formula	functional	shortest distance across [Å]
Ta2C(0001)/LaGaO3(100) junction, coincidence cell 2	ML-r²SCAN+rVV10	2.1
Fm-3m Al(111) on I4/mmm Y2BiO2(001)	ML-r²SCAN+rVV10	2.9
Ti8C5(01-12)/rhombohedral LaAlO3(10-14) junction	ML-r²SCAN+rVV10	2.0
GaSb(110)/Ba2ZnBi2(010) junction	ML-r²SCAN+rVV10	2.9
PdHg(110)/rhombohedral Al2O3(0001) junction	ML-r²SCAN+rVV10	2.4
Ar(100)/cubic TaN(100) junction	ML-r²SCAN+rVV10	3.2
P63/mmc Mo2GaC(0001) on F-43m InP(110)	ML-r²SCAN+rVV10	2.4
I-42d MgGeAs2(001) on F-43m LuNiSb(110)	ML-r²SCAN+rVV10	2.4
BaCu2Se2(100)/MoP(10-10) junction	ML-r²SCAN+rVV10	2.2
C2 Ni5Ge3(100) on Fm-3m TiC(100)	ML-r²SCAN+rVV10	1.9
TiTc(110)/BaNb4O6(001) junction	ML-r²SCAN+rVV10	2.1
Pnnm RuSb2(010) on Fdd2 Ag2O3(010)	ML-r²SCAN+rVV10	1.8